ML estimates for materials that may not exist (not simulated directly)

At the ML-r2SCAN+rVV10 with HSE06 band edges level, single-layer HfS<sub>2</sub> contacted by PdBi<sub>2</sub> (remark: this method failed a lab check) shows an electron barrier of 0.24 eV.